Task: estimate the ML-r²SCAN result for tetragonal MgIn4Cu8Si4Ag3 (P-4m2).
Answer: solar absorptance at zero transmittance 31.9 %

Task: estimate the ML-r²SCAN result for rhombohedral Tm3Be2FeCo3Si6 (R3).
Answer: solar absorptance at zero transmittance 48.8 %

Task: estimate the ML-r²SCAN result for Y2PtNi16 (R3m).
Answer: solar absorptance at zero transmittance 34.7 %

Q: What does ML-r²SCAN give for tetragonal La2RuSnN (P4/mmm)?
A: The solar absorptance at zero transmittance is 41.0 %.

Q: What does ML-r²SCAN give for orthorhombic MgPdIn2 (Cmcm)?
A: The solar absorptance at zero transmittance is 30.9 %.

Q: What does ML-r²SCAN give for Cd2PdCu (P63cm)?
A: The solar absorptance at zero transmittance is 23.3 %.

Q: What does ML-r²SCAN give for SrAuGa2In (Imm2)?
A: The solar absorptance at zero transmittance is 37.2 %.

Task: estimate the ML-r²SCAN result for Mg2CuAu4 (I4/mmm).
Answer: solar absorptance at zero transmittance 24.1 %

Q: What does ML-r²SCAN give for YCaAl (Cmcm)?
A: The solar absorptance at zero transmittance is 44.1 %.

Task: estimate the ML-r²SCAN result for hexagonal Ti5ZrSb3 (P63/mcm).
Answer: solar absorptance at zero transmittance 43.7 %

Q: What does ML-r²SCAN give for hexagonal LaPt4B (P6/mmm)?
A: The solar absorptance at zero transmittance is 40.2 %.

Task: estimate the ML-r²SCAN result for tetragonal TiSiFe2 (P4/mmm).
Answer: solar absorptance at zero transmittance 45.9 %

Q: What does ML-r²SCAN give for orthorhombic GdIr2B2 (Fddd)?
A: The solar absorptance at zero transmittance is 52.3 %.

Task: estimate the ML-r²SCAN result for orthorhombic Sr3Te8Ti3 (Immm).
Answer: solar absorptance at zero transmittance 65.0 %

Q: What does ML-r²SCAN give for trigonal MnV4Ge3W8 (P-3m1)?
A: The solar absorptance at zero transmittance is 39.4 %.

Task: estimate the ML-r²SCAN result for BaLaSi3 (Cmcm).
Answer: solar absorptance at zero transmittance 48.8 %